Estimates from a network trained on simulations for real and hypothetical materials.

Calculations on AcLa4N6 (No. 63) with ML-r²SCAN yield an intensity reflection coefficient at 450 nm of 21 %.